## Al<sub>3</sub>AsSe<sub>3</sub> (0001) surface (R3m), from the bulk band edges
ML-r²SCAN+rVV10 results
VBM depth below vacuum: 5.85 eV

## CaO2 (R-3)
ML-r²SCAN results
clamped-ion permittivity ε<sub>∞</sub> computed with the r2SCAN functional: 3.02

## B2AsP (P3m1)
ML-r²SCAN results
bulk elastic modulus: 154 GPa

## 2L black Sn
ML-r²SCAN+rVV10 results
remark: this method failed a lab check
work of adhesion: 0.356 J m-2

## C<sub>34</sub>H<sub>30</sub>N<sub>4</sub>O<sub>2</sub> (P-1), F<sub>O</sub>
ML-r²SCAN with HSE06 band edges results
remark: further charges may be stable
acceptor ionization energy (0/-1): 3.21 eV

## Sr2Te4IrPt2 (Amm2)
ML-r²SCAN+rVV10 results
modulus of rigidity (G): 19.7 GPa

## nickel germanide/AlGaAs<sub>2</sub> (001)
ML-r²SCAN results
areal energy density of the interface: 1.19 J m-2

## Ru2AuZn9 (P4/mmm)
ML-r²SCAN results
E<sub>f</sub>: -0.14 eV/atom

## amorphous Si<sub>0.79</sub>Ta<sub>0.12</sub>La<sub>0.09</sub>O<sub>1.23</sub>N<sub>0.53</sub>
ML-r²SCAN results
remark: a learned potential made the glass
predicted band gap including tail states: 2.67 eV

## Ni6Ge9B2O27 (C2/c)
ML-HSE06 results
optical permittivity ε<sub>opt</sub>: 3.73

## TaNi2Ga on AlGaAs2(001)
ML-r²SCAN with HSE06 band edges results
remark: this method failed a lab check
φ<sub>Bn</sub>: 0.87 eV

## crystalline NbWZn2 on amorphous Al2O3
ML-r²SCAN results
remark: a learned potential made the glass; this method failed a lab check
eWF: 4.07 eV

## amorphous Ge<sub>15</sub>As<sub>10</sub>Se<sub>75</sub> (at.%)
ML-HSE06 results
remark: a learned potential made the glass
predicted band gap E<sub>g</sub> excluding band-tail states: 2.34 eV

## HfIr<sub>3</sub>/indium phosphide (110)
ML-r²SCAN results
areal energy density of the interface: 0.57 J m-2

## ZnInGa<sub>5</sub> (P4/mmm)
ML-r²SCAN results
predicted VBM–CBM gap: 0.00 eV

## interface of calcium stannate with YGaO<sub>3</sub>, (001) orientation, at the in-plane lattice constant of LSAT
an ML model of a dielectric-dependent hybrid+SOC results
remark: this method failed a lab check
band offset VBM(CaSnO<sub>3</sub>) − VBM(YGaO<sub>3</sub>): -0.60 eV